Approximate values from a learned model for materials that may not exist

When MgMnGe in P4/nmm is calculated with ML-r2SCAN, the predicted energy band gap is 0.00 eV.
When Zr2CoPd3Au3 in Fmmm is calculated with ML-r2SCAN, the bulk modulus B is 169 GPa.
We ran ML-r2SCAN+rVV10 on SrMgLa4S8 in R3m and found that its hole effective mass mp* is 3.05 m₀.
When a (100) slab of TiIrBi in F-43m (from the bulk band edges) is calculated with ML-HSE06, the E_vac − E_VBM is 4.40 eV.
We ran ML-r2SCANh on Ca2Nb2O7 (calcium pyroniobate) in P21 and found that its total (electronic + ionic) dielectric constant is 38.2.
When amorphous Al0.6Hf0.4O1.7 on Ge is calculated with ML-r2SCAN with hybrid band edges (remark: a learned potential made the glass; this method failed a lab check), the conduction band offset (Al0.6Hf0.4O1.7 relative to Ge) is 2.90 eV.
When Rh(001) on PtSi(111) (MnP structure) is calculated with ML-r2SCAN+rVV10 (remark: this method failed a lab check), the reversible work per unit area to separate the interface into two free surfaces is 4.27 J m-2.
We ran ML-r2SCAN+rVV10 on the trigonal CaSb2O6(10-12)/cubic K3AuO(100) interface (remark: this method failed a lab check) and found that its work per unit area to separate the interface into two free surfaces is 1.28 J m-2.
We ran ML-r2SCAN+rVV10 on the tetragonal MoB(001)/tetragonal Sr3SiO5(100) interface (remark: this method failed a lab check) and found that its work per unit area to separate the interface into two free surfaces is 0.81 J m-2.
We ran an ML model of a dielectric-dependent hybrid + spin-orbit coupling on β-AlInxGa1−xO3 (x = 0.25)/β-AlxIn1−xGaO3 (x = 0.5) (substrate: β-Ga2O3(010)) (remark: this method failed a lab check) and found that its band offset CBM(β-Al0.5In0.5GaO3) − CBM(β-AlIn0.25Ga0.75O3) is -0.74 eV.
We ran ML-r2SCAN+rVV10 on La2V5Sb3 in R-3m and found that its bulk modulus B is 80 GPa.
We ran ML-optB86b-vdW on C13H12O2S2 in P21 and found that its formation enthalpy is -0.10 eV atom⁻¹.